Calculated results with some random noise added

monoclinic hafnia, complex formed by a carbon substitutional on oxygen and a barium substitutional on hafnium by approximate HSE06 (remark: the host may rearrange around Ba_Hf–C_O(+4); Ba_Hf–C_O(+4) may not be converged) => transition level (+2/+4) above E_v 1.96 eV